These calculated values have been blurred a little, so none is exact.

What does approximate r2SCAN give for the highest TS energy among impurity hops of vacancy-mediated Ni diffusion on the Ti sublattice in hexagonal Ti (P63/mmc, hcp)? about 1.11 eV.
Note that the approximate HSE06 highest TS energy among impurity hops for vacancy-mediated S diffusion on the O sublattice in hexagonal BeO (P63mc, wurtzite, doubly positive) is 1.2 eV.
The value we adopt for the approximate r2SCAN highest TS energy among impurity hops of vacancy-mediated S diffusion on the O sublattice in tetragonal SrTiO3 (I4/mcm, tetragonal, doubly positive) is 0.57 eV.
Evaluating the highest TS energy among impurity hops for vacancy-mediated Li diffusion on the Zn sublattice in ZnSe (triply negative) (remark: The guest and the vacancy have formal charges of one sign, so they may repel, and be kept together only by the definition) with approximate HSE06 gives 0.87 eV.
Based on approximate r2SCAN, the highest TS energy among impurity hops for vacancy-mediated As diffusion on the Si sublattice in cubic SiC (F-43m, 3C, singly positive) (remark: In r2SCAN the search met a form with two or more host atoms on other elements' sites, 2.7 eV under the path's top; The program warned of excitonic_instability at the lowest form or on the highest hop, so an electronic state may not be the lowest; At the highest saddle the closed shell isn't the lowest electronic state; If the spin changes on the way, to 2 unpaired electrons, the barrier in r2SCAN could be as low as 5.59 eV; If the spin changes on the way, to 2 unpaired electrons, the barrier in HSE06 could be as low as 6.25 eV) is estimated at about 6.44 eV.
The highest TS energy among impurity hops obtained with approximate r2SCAN for vacancy-mediated N diffusion on the O sublattice in tetragonal SrTiO3 (I4/mcm, tetragonal, singly positive) (remark: The test that the top is a first-order saddle didn't settle) is about 1.23 eV.
Property: highest TS energy among impurity hops; system: Cl migration by the vacancy mechanism in MgO (Fm-3m, rock-salt, on O's site, paired with a vacancy of O, charge +3); approximate r2SCAN value: 2.24 eV.
